Surrogate-model predictions

Cr5B3(101)/Ba3P4(010) | estimated r²SCAN+rVV10 (remark: this method failed a lab check: work of separation) | work of separation per unit area: 2.2 J/m²
Pa-3 PtAs2(110) on Pm-3m BaSnO3(110) | estimated r²SCAN+rVV10 | work of separation per unit area: 1.5 J/m²
K(110) on top of β-NaFeO2-type LiGaO2(010) | estimated r²SCAN+rVV10 (remark: this method failed a lab check: a work of adhesion's change between two substrates) | interface separation energy: 0.7 J/m²
P63/mcm Hf5Ge3(10-10) on Fm-3m LaH2(110) | estimated r²SCAN+rVV10 | work of separation per unit area: 1.9 J/m²
CuInTe2(110)/Cu2CdSiTe4(110) | estimated r²SCAN+rVV10 | work of separation per unit area: 0.7 J/m²
V(110) on top of MnP-type PtSi(011) | estimated r²SCAN+rVV10 (remark: this method has passed no lab check, and failed one on pairs that react) | interface separation energy: 4 J/m²
SrZrN2(10-14)/Ge4As2Te7(0001) | estimated r²SCAN+rVV10 | work of separation per unit area: 0.7 J/m²
P-3m1 Ti2O(01-11) on P63/mmc Os(0001) | estimated r²SCAN+rVV10 | work of separation per unit area: 4.8 J/m²